A fitted model's guesses for known or invented materials:

[ML-r²SCAN+rVV10] Mg(0001)/Ti₂N(110) (remark: this method failed a lab check): ideal work of separation (W_sep) = 2.20 J/m2
[ML-r²SCAN+rVV10] La(111)/Ta₂O₅(111) (remark: this method failed a lab check): ideal work of separation (W_sep) = 2.14 J/m2
[ML-r²SCAN+rVV10] Mg(0001)/Sn-terminated Ti₂SnC(0001) (remark: this method failed a lab check): ideal work of separation (W_sep) = 1.62 J/m2
[ML-r²SCAN+rVV10] Ni(111)/TiB(210) (remark: this method failed a lab check): ideal work of separation (W_sep) = 4.61 J/m2
[ML-r²SCAN+rVV10] Ni(111)/TiO2-terminated SrTiO₃(001) (remark: this method failed a lab check): ideal work of separation (W_sep) = 1.59 J/m2
[ML-r²SCAN+rVV10] RuAl(110) on Al-ended Ti3AlC2(0001) (312 MAX structure) (remark: this method failed a lab check): ideal work of separation (W_sep) = 3.97 J/m2
[ML-r²SCAN+rVV10] Pd(001) on Mo2N(101) (anti-anatase structure) (remark: this method failed a lab check): ideal work of separation (W_sep) = 3.67 J/m2
[ML-r²SCAN+rVV10] Cu(001)/Pd₂Si(101̄1) (remark: this method failed a lab check): ideal work of separation (W_sep) = 2.79 J/m2
[ML-r²SCAN+rVV10] Cu3Au(111) on TiO2(101) (rutile structure) (remark: this method failed a lab check): ideal work of separation (W_sep) = 0.91 J/m2
[ML-r²SCAN+rVV10] Ru(0001)/MgF₂(101) (remark: this method failed a lab check): ideal work of separation (W_sep) = 0.68 J/m2
[ML-r²SCAN+rVV10] CuZn(110)/Ta₂C(011̄1) (remark: this method failed a lab check): ideal work of separation (W_sep) = 3.07 J/m2
[ML-r²SCAN+rVV10] Ag(001)/BeO(101̄0) (remark: this method failed a lab check): ideal work of separation (W_sep) = 0.56 J/m2
[ML-r²SCAN+rVV10] In(101) on Al2SiO5(101) (andalusite structure) (remark: this method failed a lab check): ideal work of separation (W_sep) = 0.45 J/m2
[ML-r²SCAN+rVV10] NiAl(110)/KTaO₃(110) (remark: this method failed a lab check): ideal work of separation (W_sep) = 0.95 J/m2
[ML-r²SCAN+rVV10] NiAl(110)/corundum-type Ga₂O₃(0001) (remark: this method failed a lab check): ideal work of separation (W_sep) = 1.47 J/m2
[ML-r²SCAN+rVV10] Sn(100) on VN(110) (rock salt structure) (remark: this method failed a lab check): ideal work of separation (W_sep) = 1.78 J/m2